compound  space group  method  result
AgNdP2O7  P21  ML-r²SCAN  highest longitudinal piezoelectric charge constant d 3.3 pC/N
ZnCu2SiAgAuS5  P1  ML-HSE06  net spin moment 0.000 μB/atom
AcMgPb  I4/mmm  ML-r²SCAN  bulk modulus of elasticity 43 GPa
Ag3Te2S4  C2/m  ML-r2SCAN+rVV10  absorptive part of the interband relative permittivity at 1 eV 11.0
Ag2FeSnO4  Pmn21  ML-r2SCAN+rVV10  elastic tensor component C44 9.7 GPa
RbAsMoO6  P312  ML-r2SCAN shifted to the HSE06 gap  refractive index at 589 nm (E ⊥ c) 2.15
SrTi2O5  Pbam  ML-r²SCAN  energy offset between the first and second valence bands 0.001 eV
Rb3NpPu2S6  C2/m  ML-r2SCAN and r2SCAN+rVV10  below-gap reflectance 0.170